# Predictions of a model fitted to DFT for known or invented materials (not calculations)

When melt-quenched amorphous Si/La-doped HfO₂ (11 cation % Si and 7 cation % La) is calculated with ML-r2SCAN with HSE06's shift (remark: a learned potential made the glass; this method failed a lab check), the estimated Tauc gap is 5.6 eV. We ran ML-r2SCAN+U on Na₄Al₃Co₂BO₁₂ in C2/m, monoclinic and found that its estimated bandgap energy is 1.9 eV. We ran ML-r2SCAN with hybrid band edges on the Zr₀.₆Hf₀.₄Se₁.₂₂N₀.₅₂/GaN insulator-semiconductor interface (remark: a learned potential made the glass; this method failed a lab check) and found that its CBO (Zr₀.₆Hf₀.₄Se₁.₂₂N₀.₅₂ minus GaN) is 0.6 eV. We ran ML-r2SCAN+rVV10 with HSE06 band edges on a manganese-for-selenium substitution (Mn_Se) in LiLaMo₆Se₆S₂ in P1, triclinic (remark: further charges may be stable) and found that its (0/-) defect level above the top of the valence band is 0.8 eV. We ran ML-DFT-r2SCAN on a dilute Ca dopant in Sb in P6₃/mmc, hexagonal and found that its ΔH_sol (elemental solute reference) is -1.1 eV. We ran ML-HSE06+SOC on InₓGa₁₋ₓAs (x = 0.8125)/InP₁₋ₓSbₓ (x = 0.375), strained to InP (001) (remark: this method failed a lab check) and found that its conduction-band offset (InP₀.₆₂₅Sb₀.₃₇₅ minus In₀.₈₁₂₅Ga₀.₁₈₇₅As) is 0.4 eV. We ran ML-r2SCAN with HSE06 band edges on a nitrogen-for-oxygen substitution (N_O) in orthorhombic Zr₂WO₄(PO₄)₂ (remark: further charges may be stable) and found that its (0/-) defect level above the top of the valence band is 2.0 eV. We ran ML-RPBE on the (110) surface of ScV3O9 in C2/c and found that its RPBE adsorption energy of N is 2.5 eV. We ran ML-r2SCAN+rVV10 on Bi₄MgS₇ in Cm, monoclinic and found that its hole effective mass m_h* is 0.8 m_e. We ran ML-r2SCAN+rVV10 on Cu(001) on BeO(11−20) (wurtzite structure) (remark: this method failed a lab check) and found that its work of separation W_sep is 0.7 J/m^2. We ran ML-HSE06+SOC on ZnO/InₓAl₁₋ₓN (x = 0.0625), strained to GaN (0001) (remark: this method failed a lab check) and found that its conduction-band offset (In₀.₀₆₂₅Al₀.₉₃₇₅N minus ZnO) is 1.4 eV. We ran ML-DFT-r2SCAN on Ta3V3Zn5Ag2Mo6 in P-4m2 and found that its bulk resistivity at room temperature is 46 uOhm cm.